# Machine-learning estimates for real and hypothetical materials (not first-principles results)

orthorhombic Mg<sub>3</sub>Ta<sub>3</sub>TlO<sub>11</sub> (Imm2, orthorhombic) was studied in ML-r²SCAN, where its energy separation between the two highest valence bands equals 0.13 eV.
triclinic Sn<sub>2</sub>GeS<sub>3</sub> (P1, triclinic) was studied in ML-r2SCAN+rVV10, where its energy separation between the two highest valence bands equals 0.58 eV.
Within ML-r2SCAN+rVV10, rhombohedral Bi<sub>3</sub>PSe<sub>6</sub> (R3m, rhombohedral) is found to have an energy separation between the two highest valence bands of 0.25 eV.
trigonal Bi<sub>2</sub>Te<sub>2</sub>FCl (P3m1, trigonal) was studied in ML-r2SCAN+rVV10, where its energy separation between the two highest valence bands equals 0.45 eV.
Within ML-r2SCAN+rVV10, LiAgBr2 (P-4m2) is found to have an energy separation between the two highest valence bands of 0.00 eV.
monoclinic RbBeCl<sub>3</sub> (C2/m, monoclinic) was studied in ML-r2SCAN+rVV10, where its energy separation between the two highest valence bands equals 0.01 eV.
Within ML-r²SCAN, MgZrSiO5 (P1) is found to have an energy separation between the two highest valence bands of 0.08 eV.
orthorhombic RbTa<sub>3</sub>ZnCu<sub>2</sub>S<sub>10</sub> (Ama2, orthorhombic) was studied in ML-r²SCAN, where its energy separation between the two highest valence bands equals 0.00 eV.